Machine-learning estimates for possibly hypothetical materials (not first-principles results).

ML-r²SCAN+rVV10 predicts that RbPu6TlBr20 [P2] has a ΔHf of -1.9 eV atom⁻¹.